Neural-network predictions for materials that may not exist (not calculations):

Within ML-r2SCAN+rVV10 shifted to the HSE06 gap, Ag3CuO2 (R-3m) is found to have a refractive index perpendicular to the c axis at 589 nm of 2.80. Within ML-r2SCAN+rVV10 shifted to the HSE06 gap, Ra2LiAgSb2Cl12 (P312) is found to have a refractive index perpendicular to the c axis at 589 nm of 1.98.